These calculated values have been blurred a little, so none is exact.

Question: For thallium substituted for germanium or silicon at the interface of Si0.5Ge0.5 grown on Si(110) (1.19×10¹⁴ per cm²) (remark: the alloy is an ordered stand-in), what is the energy relative to the main interface site (in place of Si, in the interior of Si0.5Ge0.5) in approximate DFT-HSE06? Answer: 0.0 eV.
Evaluating the shift of the electron barrier for an amorphous Ti0.50(Si,Ge)0.50 contact on Si0.5Ge0.5 (sample 10) with the Ge atom at site 4 of layer 2 (coordinated to 2 Ti, 2 Ge and 1 Si) replaced by As with approximate r2SCAN (VASP, relaxed) gives about -0.16 eV.
Estimated binding energy (positive if they attract) (between neutral defects) for a defect pair of a substitutional Ca impurity at the Ga site and a substitutional In impurity at the Ga site in β-Ga2O3 (C2/m) (approximate DFT-HSE06): about 0.28 eV.
Next is a defect pair of a Zn vacancy and H at an interstitial site in ZnO, where approximate DFT-HSE06 puts the binding energy (positive if they attract) (between neutral defects) at about 4.45 eV.
